ML-r2SCAN+rVV10 predicts that YScO3(110) grown on Pt2Si(101) (remark: this method failed a lab check) has a work of separation (WoS) of 1.45 J/m2.
ML-r2SCAN+rVV10 gives Rb4Be3Sb2Te8 (No. 15) a bulk elastic modulus of 20.1 GPa.
ML-r2SCAN with HSE06 band edges predicts that a film of Ni2Si on AlGaN2(10-10) (remark: this method failed a lab check) has an Ec − EF at the interface of 1.79 eV.
ML-DFT-r2SCAN predicts that K2V2Ag2O7 (P212121) (at 300 K) has a lattice thermal conductivity without isotope scattering of 0.64 W/(m K).
ML-r2SCAN+rVV10 gives monolayer MoSSe (S side down) on VTe2 an unrelaxed separation energy per unit area of 0.30 J/m2.
ML-r2SCAN+rVV10 gives Bi7Sb7Se20 (No. 155) an average electron effective mass of 0.28 m₀.
ML-PBEsol+U predicts that Sr3CaRuO6 (No. 167) has a static k value of 15.2.
ML-r2SCAN+U predicts that a (01-12)-oriented Cu2FeSc3O8 surface (No. 166) (from the bulk band edges) has an ionization potential of 5.24 eV.